Machine-learning estimates, not calculations

[surrogate HSE] bixbyite indium oxide (space group Ia-3, #206), (Be_In–Cu_In) defect complex: complex binding energy for Be_In (q = +1) + Cu_In (q = 0) -> (Be_In-Cu_In) (q = +1) (energy released on pairing) = 0.93 eV
[ML-predicted HSE] zincblende Si0.5Ge0.5, (In_Si–v_Si) defect complex, alloy in an ordered configuration: complex binding energy for neutral pair from neutral constituents (energy released on pairing) = 0.7 eV
[surrogate HSE] β-silicon nitride, (S_N–Na_i) defect complex: complex binding energy for neutral pair from neutral constituents (energy released on pairing) = 2.24 eV
[surrogate HSE] IGZO (space group P2/m, #10), (N_O–Zr_Zn) defect complex, alloy in an ordered configuration: complex binding energy for N_O (q = 0) + Zr_Zn (q = +2) -> (N_O-Zr_Zn) (q = +2) (energy released on pairing) = -0.17 eV
[ML-HSE] HfZrO4 (space group Pc), Ta on Hf's site next to W on Hf's site, an ordered alloy: complex binding energy for Ta_Hf (q = -1) + W_Hf (q = -3) -> (Ta_Hf-W_Hf) (q = -4) (energy released on pairing) = 0.21 eV
[ML-HSE] zincite (zinc oxide), (Ag_Zn–Ge_Zn) defect complex: complex binding energy for neutral pair from neutral constituents (energy released on pairing) = 2.31 eV
[estimated HSE] α-quartz silica, (Ag_Si–B_Si) defect complex: complex binding energy for Fermi level in the middle of the gap (energy released on pairing) = -0.16 eV
[ML-estimated HSE] rutile SnO2 (space group P42/mnm), Si on Sn's site next to interstitial Ni: complex binding energy for Fermi level at the valence band maximum (energy released on pairing) = 0.32 eV